{"formula": "amorphous Ta0.6Y0.25Te0.15O2.17", "xc": "ML-r2SCAN+rVV10", "remark": "a learned potential made the glass", "density [g/cm3]": 6.9}
{"formula": "VB4 (vanadium boride)", "sg": "P-4c2", "xc": "ML-r²SCAN", "orientation-averaged linear expansion coefficient α(300 K) [10⁻⁶/K]": 5}
{"formula": "PuPbBr3Cl3", "sg": "P-1", "xc": "ML-r2SCAN+rVV10", "E_form [eV/atom]": -1.6}
{"formula": "amorphous Ge64Fe36 oxide", "xc": "ML-r2SCAN with HSE06's shift", "remark": "a learned potential made the glass; this method failed a lab check", "predicted E_Tauc [eV]": 4.4}
{"formula": "PtO2 (platinum oxide)", "sg": "Fm-3m", "case": "(311) facet", "xc": "ML-r²SCAN", "surface formation energy [J/m2]": 1.7}
{"formula": "intermetallic TiPd2(103)", "sg": "I4/mmm", "xc": "ML-r²SCAN", "work function φ [eV]": 4.3}
{"formula": "amorphous Mg65Si19Al16 oxide", "xc": "ML-r²SCAN", "remark": "a learned potential made the glass", "predicted electronic band gap taking tail states into account [eV]": 3.8}
{"formula": "Zr2Cu2Si3 (zirconium copper silicide)", "sg": "Cmmm", "xc": "ML-r²SCAN", "E_form [eV/atom]": -0.6}
{"formula": "Sr3Pb4Br3Cl9F2", "sg": "P1", "xc": "ML-r²SCAN", "hole effective mass [m0]": 2.5}
{"formula": "Li3S2 (lithium sulfide)", "sg": "R-3", "xc": "ML-r2SCAN+rVV10", "r2SCAN-BTE orientationally averaged lattice thermal conductivity at 300 K in the isotopically pure limit [W/(m·K)]": 3.1}
{"formula": "Pt (111)/S-terminated 211 MAX-type Ti2SC (0001)", "xc": "ML-r2SCAN+rVV10", "remark": "this method failed a lab check", "work of separation (WoS) [J/m2]": 2.0}
{"formula": "TiAuAl", "sg": "P63/mmc", "case": "(10-10) surface", "xc": "ML-r²SCAN", "surface formation energy [J/m2]": 1.8}